Neural-network predictions for known or invented materials (not first-principles results).

[ML-r²SCAN] CePS in Pnma, (P_S + S_P) defect complex, charge: 0: E_f (close antisite pair) = 2.20 eV
[ML-r²SCAN] ordered Sn0.375Ge0.5Si0.125 in P-43m, (Ge_Sn + Sn_Ge) defect complex, charge: 0: E_f (close antisite pair) = -0.12 eV
[ML-r²SCAN+rVV10] Pd3As2Se8 in P-3m1, (As_Se + Se_As) defect complex, charge: 0: E_f (close antisite pair) = 1.14 eV
[ML-r²SCAN] Sr2FeRh3Si4 in P-4m2, (Rh_Fe + Fe_Rh) defect complex, charge: 0: E_f (close antisite pair) = -0.14 eV
[ML-r²SCAN] Ca3SiO5 in P4/ncc, (Si_Ca + Ca_Si) defect complex, charge: 0: E_f (close antisite pair) = 5.95 eV
[ML-r²SCAN] MoZn3 in P63/mmc, (Zn_Mo + Mo_Zn) defect complex, charge: 0: E_f (close antisite pair) = 2.06 eV
[ML-r²SCAN] SrCTeO5 in Pbca, Sr and Te on each other's sites, charge: 0: E_f (close antisite pair) = 2.30 eV
[ML-r²SCAN] PrCuMg in Pnma, (Cu_Mg + Mg_Cu) defect complex, charge: 0: E_f (close antisite pair) = 0.73 eV
[ML-r²SCAN] HfCuAuIn in F-43m, Cu and In on each other's sites, charge: 0: E_f (close antisite pair) = 0.89 eV
[ML-r²SCAN] Y2Pd2Cu15 in R-3m, Cu and Pd on each other's sites, charge: 0: E_f (close antisite pair) = -0.04 eV
[ML-r²SCAN] Y2Pt2Sn in P4/mbm, (Pt_Sn + Sn_Pt) defect complex, charge: 0: E_f (close antisite pair) = 1.83 eV
[ML-r²SCAN] BaNb4O11 in P6322, (Nb_Ba + Ba_Nb) defect complex, charge: 0: E_f (close antisite pair) = 4.17 eV
[ML-r²SCAN+rVV10] LaAl4Sb5 in Imm2, Al and La on each other's sites, charge: 0: E_f (close antisite pair) = 2.04 eV
[ML-r²SCAN] CaNiPdAs2 in I-4m2, (Ca_Pd + Pd_Ca) defect complex, charge: 0: E_f (close antisite pair) = 2.76 eV
[ML-r²SCAN] Rb2Mo3O9(TeO3) in P31c, (Te_Mo + Mo_Te) defect complex, charge: 0: E_f (close antisite pair) = 1.89 eV
[ML-r²SCAN] ScTaO4 in P2/c, Ta and Sc on each other's sites, charge: 0: E_f (close antisite pair) = 1.16 eV